Estimated by a model fitted to DFT

| crystal | space group | case | theory | remark | result |
|---|---|---|---|---|---|
| monoclinic hafnium(IV) oxide | P21/c, #14 | Te_O-Mg_Hf complex | ML-predicted HSE06 hybrid DFT | - | complex binding energy for Mg_Hf[0] + Te_O[6+] -> (Mg_Hf–Te_O)[6+] (> 0 is attractive) 3.78 eV |
| tungsten(IV) sulfide | P63/mmc, #194 | migration of the Ge interstitial, bulk 2H, doubly positive | estimated r2SCAN meta-GGA | - | migration barrier 1.43 eV |
| yttrium(III) fluoride | Pnma, #62 | migration of the Cu interstitial, orthorhombic, doubly positive | ML-r2SCAN meta-GGA | - | migration barrier 1.54 eV |
| zinc-blende GaAs | F-43m | N on As's site next to Sr on Ga's site | surrogate HSE06 hybrid DFT | - | complex binding energy for N_As[0] + Sr_Ga[−] -> (N_As–Sr_Ga)[−] (> 0 is attractive) 0.94 eV |
| wurtzite gallium mononitride | P63mc, #186 | Cl_i-Ag_Ga complex | ML-estimated HSE06 hybrid DFT | shallow levels aren't counted | (0/−) thermodynamic transition level above the valence band edge 1.14 eV |
| zinc-blende CdTe | F-43m | B on Cd's site next to a vacancy of Cd | ML-HSE06 hybrid DFT | shallow levels aren't counted | (+/−) thermodynamic transition level above the valence band edge 0.34 eV |
| monoclinic zirconium(IV) oxide | - | Sc_Zr-K_Zr complex | surrogate HSE06 hybrid DFT | - | complex binding energy for neutral defects (> 0 is attractive) 1.35 eV |
| 4H-SiC | P63mc | P on C's site next to interstitial Mn | ML-HSE06 hybrid DFT | shallow levels aren't counted | (3+/2+) thermodynamic transition level above the valence band edge 0.51 eV |
| c-elemental silicon | - | Co_i-N_Si complex | surrogate HSE06 hybrid DFT | - | complex binding energy for N_Si[−] + Co_i[+] -> (N_Si–Co_i)[0] (> 0 is attractive) 1.57 eV |
| Si2N2O | Cmc21 | As on O's site next to Mg on Si's site | estimated HSE06 hybrid DFT | shallow levels aren't counted | (+/0) thermodynamic transition level below the conduction band edge 4.58 eV |
| zinc-blende gallium monophosphide | F-43m, #216 | F_P-Cd_Ga complex | surrogate HSE06 hybrid DFT | shallow levels aren't counted | (0/−) thermodynamic transition level above the valence band edge 1.49 eV |
| theta-Al2O3 | C2/m | Sr on Al's site next to a vacancy of O | ML-predicted HSE06 hybrid DFT | - | complex binding energy for neutral defects (> 0 is attractive) 3.96 eV |
| ordered In0.5Ga0.5As | P-4m2, #115 | migration of the Si interstitial, ordered zinc-blende, net charge 0 | ML-predicted r2SCAN meta-GGA | - | migration barrier 0.6 eV |
| tin(II) oxide | P4/nmm, #129 | migration of the Ge interstitial, tetragonal, net charge +4 | ML-HSE06 hybrid DFT | - | migration barrier 1.17 eV |
| β-trisilicon tetranitride | P63/m, #176 | Sr_Si-I_N complex | ML-HSE06 hybrid DFT | - | complex binding energy for I_N[2+] + Sr_Si[−] -> (I_N–Sr_Si)[+] (> 0 is attractive) 2.63 eV |
| quartz (silicon(IV) oxide) | P3221, #154 | Te_O-Hf_Si complex | ML-HSE06 hybrid DFT | - | complex binding energy for Hf_Si[−] + Te_O[−] -> (Hf_Si–Te_O)[2−] (> 0 is attractive) 1.19 eV |
| InGaZnO4 | P2/m | Li on Ga's site next to Sc on Zn's site, an ordered alloy | surrogate HSE06 hybrid DFT | - | complex binding energy for Li_Ga[2−] + Sc_Zn[+] -> (Li_Ga–Sc_Zn)[−] (> 0 is attractive) 0.89 eV |
| hafnium(IV) silicate | I41/amd, #141 | Co_i-Re_Hf complex | estimated HSE06 hybrid DFT | shallow levels aren't counted | (5+/4+) thermodynamic transition level below the conduction band edge 6.19 eV |
| wurtzite ZnO | P63mc | Ca on Zn's site next to F on O's site | ML-estimated HSE06 hybrid DFT | - | complex binding energy for Ca_Zn[0] + F_O[+] -> (Ca_Zn–F_O)[+] (> 0 is attractive) 0.21 eV |
| lanthanum sesquioxide | P-3m1, #164 | diffusion of O-site Cl via O vacancies, hexagonal, singly positive | estimated r2SCAN meta-GGA | - | migration barrier 2.53 eV |
| 2H-moly disulfide | - | Ti_Mo-Mg_Mo complex | ML-HSE06 hybrid DFT | shallow levels aren't counted | (−/2−) thermodynamic transition level below the conduction band edge 0.72 eV |
| rutile germanium(IV) oxide | - | Sb_Ge-In_Ge complex | surrogate HSE06 hybrid DFT | - | complex binding energy for neutral defects (> 0 is attractive) 3.84 eV |
| ordered Hf0.5Zr0.5O2 | Pc, #7 | V_Zr-Zn_Zr complex, ordered alloy | ML-estimated HSE06 hybrid DFT | - | complex binding energy for Zn_Zr[2−] + V_Zr[2−] -> (Zn_Zr–V_Zr)[4−] (> 0 is attractive) 0.11 eV |
| monoclinic gallium sesquioxide | - | Fe_i-C_O complex | ML-estimated HSE06 hybrid DFT | shallow levels aren't counted | (5+/4+) thermodynamic transition level above the valence band edge 1.56 eV |